crystalline AlMo on amorphous HfO2 with 2 O/nm² between them / ML-r2SCAN meta-GGA (remark: a learned potential made the glass) / ideal work of separation with unrelaxed surfaces: 2.73 J m-2
largely disordered Zn on amorphous Al2O3 / ML-r2SCAN meta-GGA (remark: a learned potential made the glass) / ideal work of separation with unrelaxed surfaces: 0.77 J m-2
film of Nb3Ba on a-HfO2 / ML-r2SCAN meta-GGA (remark: a learned potential made the glass) / ideal work of separation with unrelaxed surfaces: 2.20 J m-2
film of Ir3Ni on a-Al2O3 / ML-r2SCAN meta-GGA (remark: a learned potential made the glass) / ideal work of separation with unrelaxed surfaces: 1.50 J m-2
film of largely disordered Ni3Hf on a-ZrO2 / ML-r2SCAN meta-GGA (remark: a learned potential made the glass) / ideal work of separation with unrelaxed surfaces: 3.79 J m-2
film of Ir3Y on a-Al2O3 / ML-r2SCAN meta-GGA (remark: a learned potential made the glass) / ideal work of separation with unrelaxed surfaces: 2.33 J m-2
crystalline Nb3YN4 on amorphous Al2O3 / ML-r2SCAN meta-GGA (remark: a learned potential made the glass) / ideal work of separation with unrelaxed surfaces: 1.56 J m-2
film of crystalline TaZrC2 on a-Al2O3, with 4.5 O/nm² at the interface / ML-r2SCAN meta-GGA (remark: a learned potential made the glass) / ideal work of separation with unrelaxed surfaces: 2.50 J m-2
film of Ga3Re on a-SiO2 / ML-r2SCAN meta-GGA (remark: a learned potential made the glass) / ideal work of separation with unrelaxed surfaces: 0.17 J m-2
CdGa on amorphous HfO2 / ML-r2SCAN meta-GGA (remark: a learned potential made the glass) / ideal work of separation with unrelaxed surfaces: 0.67 J m-2
film of TaRe on a-ZrO2 / ML-r2SCAN meta-GGA (remark: a learned potential made the glass) / ideal work of separation with unrelaxed surfaces: 3.59 J m-2
film of Zn3Ti on a-HfSiO4 / ML-r2SCAN meta-GGA (remark: a learned potential made the glass) / ideal work of separation with unrelaxed surfaces: 0.95 J m-2
film of crystalline HfC on a-SiO2 / ML-r2SCAN meta-GGA (remark: a learned potential made the glass) / ideal work of separation with unrelaxed surfaces: 1.02 J m-2
film of TiAg on a-Al2O3 / ML-r2SCAN meta-GGA (remark: a learned potential made the glass) / ideal work of separation with unrelaxed surfaces: 1.33 J m-2
film of CrIr on a-Al2O3, with 7 O/nm² at the interface / ML-r2SCAN meta-GGA (remark: a learned potential made the glass) / ideal work of separation with unrelaxed surfaces: 1.85 J m-2
film of La3Zr on a-ZrO2 / ML-r2SCAN meta-GGA (remark: a learned potential made the glass) / ideal work of separation with unrelaxed surfaces: 3.82 J m-2